Surrogate-model predictions

Task: estimate the surrogate r²SCAN+rVV10 result for I4/mmm WSi2(101) on P6/mmm NdGa2(10-12).
Answer: work of separation 2.59 J/m2

Task: estimate the surrogate r²SCAN+rVV10 result for Fm-3m DyH2(111) with a Fm-3m NdSb(100) overlayer.
Answer: work of separation 1.15 J/m2

Q: What does surrogate r²SCAN+rVV10 give for P4_2/mnm MoO2(100) with an I4/mcm W5Si3(110) overlayer?
A: The work of separation is 2.35 J/m2.

Task: estimate the surrogate r²SCAN+rVV10 result for P6_3/mmc PtSn(10-11) with an I4/m Ti5Se4(100) overlayer.
Answer: work of separation 1.31 J/m2

Q: What does surrogate r²SCAN+rVV10 give for Fm-3m LaS(100) on Fm-3m CaSe(100) (remark: this method failed a lab check: work of separation)?
A: The work of separation is 1.31 J/m2.

Task: estimate the surrogate r²SCAN+rVV10 result for Pm-3m PbTiO3(110) with a Pnma SrHfO3(001) overlayer.
Answer: work of separation 2.93 J/m2

Q: What does surrogate r²SCAN+rVV10 give for Pbcn V2C(010) on I4/mcm AgAuF4(101) (remark: this method failed a lab check: work of separation)?
A: The work of separation is 3.95 J/m2.

Q: What does surrogate r²SCAN+rVV10 give for P6_3/mmc Mg(0001) with a Fm-3m DyH2(111) overlayer?
A: The work of separation is 1.07 J/m2.

Task: estimate the surrogate r²SCAN+rVV10 result for P63mc ZnO(0001)A on I4/mmm Na4OI2(001).
Answer: work of separation 0.56 J/m2

Task: estimate the surrogate r²SCAN+rVV10 result for Fm-3m MgSe(100) with a Fd-3m YIr2(110) overlayer (remark: this method failed a lab check: work of separation).
Answer: work of separation 1.79 J/m2

Q: What does surrogate r²SCAN+rVV10 give for Fd-3m LuRh2(111) with a P6_3/mmc Re(10-10) overlayer?
A: The work of separation is 4.56 J/m2.

Q: What does surrogate r²SCAN+rVV10 give for NiAl(110) on Sc2Si2O7(110) (thortveitite structure) (remark: this method failed a lab check: a work of adhesion's change between two substrates)?
A: The work of separation is 0.78 J/m2.

Task: estimate the surrogate r²SCAN+rVV10 result for P6_3/mmc RhTe(10-11) with an I4_1md NbAs(101) overlayer.
Answer: work of separation 2.32 J/m2

Q: What does surrogate r²SCAN+rVV10 give for P-43m Cu3NbS4(110) with a P-31m Ta2N(10-10) overlayer (remark: this method failed a lab check: work of separation)?
A: The work of separation is 1.83 J/m2.

Task: estimate the surrogate r²SCAN+rVV10 result for P6_3/mmc Hf(0001) with a P6_3/mmc Zr(10-11) overlayer.
Answer: work of separation 3.57 J/m2

Q: What does surrogate r²SCAN+rVV10 give for Fm-3m KF(100) with a F-43m ZnSe(100) overlayer?
A: The work of separation is 0.4 J/m2.